Neural-network predictions for materials that may not exist (not first-principles results)

ML-r2SCAN run on La8Tm3P4S8 (space group R-3) finished: resistivity at 300 K = 28.6 μΩ cm
ML-r2SCAN run on Mg3Pt4In4 (space group P-1) finished: resistivity at 300 K = 17.0 μΩ cm
ML-r2SCAN run on LaTi5 (space group P6/mmm) finished: resistivity at 300 K = 98 μΩ cm
ML-PBEsol + spin-orbit coupling run on ordered IrIn0.2Ga0.8 (space group P4/mmm) finished: resistivity at 300 K = 12.7 μΩ cm